Surrogate-model predictions

With estimated r2SCAN+rVV10, we obtain for a film of Na (110) on Li-terminated γ-LiAlO2-type LiAlO2 (101) (remark: this method failed a lab check: a work of adhesion's change between two substrates) an ideal work of separation (W_sep) of 0.42 J/m².
With estimated r2SCAN+rVV10, we obtain for C2/c Cu6Sn5(001) on Pnma BaI2(101) (remark: this method failed a lab check: work of separation) a separation work of 0.46 J/m².
With estimated r2SCAN+rVV10, we obtain for cubic LiI (111) covered by orthorhombic PdSi (011) (remark: this method failed a lab check: work of separation) a separation work of 0.42 J/m².
Calculations on trigonal ZrSe2 (0001) covered by monoclinic NbSb2 (001) with estimated r2SCAN+rVV10 (remark: this method failed a lab check: work of separation) yield a separation work of 1.25 J/m².
Calculations on cubic Nb3Te (111) covered by cubic ErMg (100) with estimated r2SCAN+rVV10 yield a separation work of 2.91 J/m².
Calculations on I4/mcm W5Si3(110) on Pnnm FeP2(010) with estimated r2SCAN+rVV10 (remark: this method failed a lab check: work of separation) yield a separation work of 3.23 J/m².
Calculations on rhombohedral RhF3 (10-14) covered by cubic Al (110) with estimated r2SCAN+rVV10 (remark: this method failed a lab check: work of separation) yield a separation work of 3.75 J/m².
Calculations on rhombohedral SnSb2Te4 (0001) covered by tetragonal CaMoO4 (001) with estimated r2SCAN+rVV10 yield a separation work of 0.26 J/m².
With estimated r2SCAN+rVV10, we obtain for orthorhombic Sr3SiO (010) covered by cubic Ni3Si (100) (remark: this method failed a lab check: work of separation) a separation work of 1.64 J/m².
Calculations on orthorhombic Ca3SiO (001) covered by cubic AlP (110) with estimated r2SCAN+rVV10 yield a separation work of 1.14 J/m².
With estimated r2SCAN+rVV10, we obtain for orthorhombic GaO2H (100) covered by tetragonal MnO2 (100) a separation work of 1.92 J/m².
Calculations on rhombohedral Al2O3 (11-23) covered by cubic La (100) with estimated r2SCAN+rVV10 (remark: this method failed a lab check: work of separation) yield a separation work of 2.15 J/m².